Estimates, from a fitted model

For each compound: ML-estimated Debye temperature [K]; ML-estimated bulk modulus [GPa]; ML-estimated volume per atom [Å³]; ML-estimated ΔH_f [eV/at.]
Pr0.15La1.85Ti2O7 474 147 12.5 -3.6
HoNiRh [F-43m] 266 140 16.3 -0.63
DyPtAs 246 122 20 -1.3
Hf0.62Ta0.38 [P63/mmc] 159 119 21 -0.06
Zr(SeO4)2 379 63 13.4 -1.6
Pr3In4Au4 200 81 23 -0.72
BIr3 293 339 12.3 -0.18
ErSiNb 316 113 19.7 -0.69
YSc2Mn9 380 94 15.5 -0.18
silicon mononitride [R-3m] 697 87 11.8 -1.2
Be0.3Mg2.7As1.4925Bi0.4975Te0.01 263 53 23 -0.58
Mn1.8Ru0.2SiC 580 176 10.8 -0.25
BaMgZnF6 355 62 13.4 -3.6
ReSiB 618 292 10.9 -0.41
LiPIn2Al4 287 58 20 -0.19
Fe0.9Co0.1Si 664 193 11.4 -0.37
nickel(II) hexachlorostannate(IV) [R-3] 219 18.4 24 -1.1
Li2Ta2Ti2O 346 138 14.2 -0.76
LaTlTe2 148 28.8 37 -1.3
Ba2AuAs 177 35.7 33 -1.0
Sm4SbPd 189 58 28 -0.8
CuSb0.69Tl0.31S2 234 45.6 22 -0.32
Nd3Fe2Cl13 228 34.5 25 -2.1
NdNi2Pd2 277 131 16.2 -0.47
Ba12LaOs4 113 18.0 43 -0.01
YGeCu 351 91 19.0 -0.70
CeCo4Sb12 298 92 22 -0.29
YbNi3 299 141 13.8 -0.33
LaSr0.64Ba0.36NiO4 377 126 13.5 -2.7
RbTe2In 141 17.4 37 -0.8
O2SbI0.97Br0.03 206 37.7 21 -1.1
Y3InS6 [Cmc21] 292 72 23 -2.0